CoIr3 [Pm-3m], (100) surface; ML-r²SCAN; surface energy: 2.8 J/m2